Estimates, from a fitted model

Columns: ML-estimated melting point [K]; ML-estimated Debye temperature [K]; ML-estimated total thermal conductivity [W/(m K)]
Sb₃As₅: 906, 245, 7.2
Ga₃Co₂B₁₉: 1664, 850, 28.9